A fitted model's guesses for known or invented materials (not first-principles results)

Compound  Symmetry  System  Method  Remark  Result
SiC(100) (F-43m)/Ca3PSb(100) (Pm-3m)  -  -  ML-r²SCAN+rVV10 with HSE06 band edges  -  valence band discontinuity ΔE_v (positive if higher in SiC) -1.41 eV
La(001)–La2SiO5(−101) interface  -  -  ML-r²SCAN+rVV10 with HSE06 band edges  -  electron Schottky barrier 1.45 eV
K2SBr2Cl4  #87  -  ML-r²SCAN+rVV10  -  heat of formation -1.17 eV per atom
stack of two Na3TeSe3(SeH) monolayers  -  -  ML-r²SCAN+rVV10  this method failed a lab check  work of adhesion 0.293 J m-2
Ta  P63/mmc  dilute Zn solute  ML-r²SCAN  -  impurity solution energy relative to its pure element 0.14 eV
amorphous titanium germanium tungsten oxide (Ge/(Ti+Ge+W) = 0.2, W/(Ti+Ge+W) = 0.2)  -  -  ML-r²SCAN  a learned potential made the glass  zero-frequency dielectric constant 16.8
TiV2O4  #164  T = 300 K  ML-r²SCAN+U  -  lattice thermal conductivity without isotope scattering 18.0 W/m·K
a-Si-Ge-O (cation ratio Si:Ge = 93:7)  -  -  ML-r²SCAN+rVV10  a learned potential made the glass  Young modulus 66 GPa
a-B0.533C0.467:H (8 at.% H, 2.197 g/cc)  -  -  ML-r²SCAN+rVV10  a learned potential made the glass  formation energy per atom 0.34 eV per atom
BaZnO2  P3121  -  ML-r²SCAN  -  electronic contribution to the dielectric constant 3.88
stack of two MnC2N2S2 monolayers  -  -  ML-r²SCAN+rVV10  this method failed a lab check  work of adhesion 0.225 J m-2
SnSe(010) (Cmcm)/SiGe(110) interface  -  -  ML-r²SCAN+rVV10  this method failed a lab check  interfacial work of separation 0.87 J m-2
Pnnm CuSe2(010) on Fm-3m TiN(100), fit 2  -  -  ML-r²SCAN+rVV10  this method failed a lab check  interfacial work of separation 1.21 J m-2
amorphous Si52Ta39La9 oxynitride with 35% N  -  -  ML-r²SCAN  a learned potential made the glass  formation energy per atom -2.26 eV per atom
ErPSe4  I41/acd  -  ML-r²SCAN  -  heat of formation -0.98 eV per atom
BiZrNO2  #129  -  ML-r²SCAN+rVV10  -  electron band mass 0.257 m_0
Os(0001)–polar orthorhombic hafnia-type ZrO2(100) interface  -  -  ML-r²SCAN+rVV10 with HSE06 band edges  -  electron Schottky barrier 1.98 eV
Si3P4  #215  O atom occupying a P lattice site (OP)  ML-r²SCAN with HSE06 band edges  further charges may be stable  (+1/0) charge transition level above the VBM 0.61 eV
V(110)–LiAlO2(100) interface  -  -  ML-r²SCAN+rVV10 with HSE06 band edges  -  electron Schottky barrier 1.95 eV
stack of two Mg3Ge4O10(OH)2 monolayers  -  -  ML-r²SCAN+rVV10  this method failed a lab check  work of adhesion 0.316 J m-2
Sc5Mg4Se  #139  -  ML-r²SCAN  -  intrinsic resistivity at 300 K 53 μΩ-cm
MgRuAs (20-21)  #189  -  ML-r²SCAN+rVV10  -  electron work function 4.20 eV
Pt2Si(112)/RbLaO2(0001) stack  -  -  ML-r²SCAN+rVV10 with HSE06 band edges  this method failed a lab check  electron Schottky barrier 4.12 eV
Ni14CuAl  #38  -  ML-r²SCAN  -  Drude plasma frequency 4.92 eV
amorphous Ta47Al41La7Si5 oxide  -  -  ML-r²SCAN  a learned potential made the glass  formation energy per atom -3.08 eV per atom
interface of GaxAl1−xSb (x = 0.375) with CdxMg1−xS (x = 0.375), pseudomorphic on Al0.4375Ga0.5625As(001)  -  -  ML-HSE06 with spin–orbit coupling  this method failed a lab check  valence band discontinuity ΔE_v (positive if higher in Ga0.375Al0.625Sb) 2.54 eV
V3S(110)/MnS(100) interface  -  -  ML-r²SCAN+rVV10  this method failed a lab check  interfacial work of separation 2.00 J m-2
Ta-doped Ru at 500 K  -  -  ML-r²SCAN  -  free energy of grain boundary segregation -0.26 eV
Os-doped Mo at 600 K  -  -  ML-r²SCAN  -  free energy of grain boundary segregation -0.90 eV
LiIn3TlP3TeSe  #44  temperature: 300  ML-r²SCAN+rVV10  -  average LTC at room temperature excluding isotope scattering, from r2SCAN Boltzmann transport calculations 5.8 W/m·K
Ca3AlP3  #62  C atom occupying a P lattice site (CP)  ML-r²SCAN with HSE06 band edges  further charges may be stable  (0/-1) charge transition level above the VBM 0.36 eV
RbYHfPdSe6 (001)  #2  -  ML-r²SCAN+rVV10  -  specific surface energy 0.22 J m-2